# Learned estimates of DFT results for materials that may not exist (not first-principles results)

Formula	Symmetry	Case	Theory	Ionisation energy [eV]
VZnCu10W3O19(2-10) slab	P-1, triclinic	from the bulk band edges	ML-r2SCAN+U	5.33
Bi3SbTe6(010) slab	Cm, monoclinic	from the bulk band edges	ML-r²SCAN	4.85
RbInTeSe(011) slab	Ima2, orthorhombic	from the bulk band edges	ML-HSE06	5.41
ZrO2(331) slab	Fm-3m, cubic	from the bulk band edges	ML-HSE06	6.81